1. KZnGaAs2 in Pnma: ML-HSE06+D3 predicted band gap 0.9 eV
2. Ir4AlGe3 in P4/mmm: ML-DFT (r2SCAN) plasma frequency 5.7 eV
3. amorphous Al50Hf40Mo10 oxide: ML-r2SCAN with HSE06's shift (remark: a learned potential made the glass; this method failed a lab check) predicted Tauc gap 4.1 eV
4. monolayer InSe on NiSi2(110): ML-r2SCAN+rVV10 with HSE06 band edges (remark: this method failed a lab check) electron barrier 0.5 eV
5. Mn3PdN in Pm-3m, no. 221: ML-DFT (r2SCAN) plasma frequency 2.8 eV
6. amorphous Ge48Sn10Te38Se4: ML-r2SCAN+rVV10 (remark: a learned potential made the glass) Young's modulus 36 GPa
7. Th2ScCu3Pb2O12 in Im-3, no. 204, neutral Sc vacancy (V_{Sc}), Sc-rich: ML-DFT (r2SCAN) formation energy 11.4 eV
8. WC (11-20)/HfB2 (10-11) interface: ML-r2SCAN+rVV10 (remark: this method failed a lab check) work of separation 4.3 J/m²
9. MnCoSi/Si (001) Schottky junction, with segregated Ag: ML-r2SCAN with HSE06 band edges (remark: this method failed a lab check) electron barrier 0.5 eV
10. TlNdSe2 in R-3m: ML-r2SCANh formation energy -1.7 eV/atom
11. film of CaGe2O5 (10-1) on Pd3P2S8 (0001): ML-r2SCAN+rVV10 with HSE06 band edges valence offset (film less substrate) -0.4 eV
12. SiO2/HfO2 (amorphous, oxide dipole layer with Pb/Th = 75/25): ML-DFT (r2SCAN) (remark: a learned potential made the glass; this method failed a lab check; the HfO2 is largely crystalline) threshold shift -0.74 V